1. ScIn3Si2Te2 (P-4m2), H_i: an ML model of the study of a defect (r²SCAN+rVV10, against HSE06's band edges) (remark: further charges may be stable) E_form (mid-gap Fermi level, growth conditions favoring the defect) 1.27 eV